Estimates, from a fitted model

For each compound: ML-estimated band gap energy [eV]; ML-estimated fusion temperature [kelvin]; ML-estimated energy of formation [eV/atom]; ML-estimated rigidity modulus [GPa]; ML-estimated thermal conductivity [W/(m K)]
TaP<sub>2</sub>HS<sub>8</sub> 2.16 740 -0.47 8.2 2.10
CoSb<sub>2</sub>MoO<sub>7</sub> 2.29 1100 -1.61 25.1 1.81
LuO<sub>6</sub>SbBa<sub>2</sub> 4.32 2500 -3.04 90 4.23
magnesium rhodium selenide (MgRh<sub>2</sub>Se<sub>4</sub>) 1.09 1500 -0.70 27.5 3.83
InHg4As4.4Br1.6 1.31 760 -0.22 14.9 0.63
strontium lithium bismuth selenide (SrLiBiSe<sub>3</sub>) 1.04 1200 -1.23 22.1 0.63
Lu<sub>4</sub>Te<sub>3</sub>O<sub>4</sub> 1.19 2000 -2.79 35.1 10.9
NaMnPSe<sub>4</sub> 2.14 890 -0.65 11.2 1.43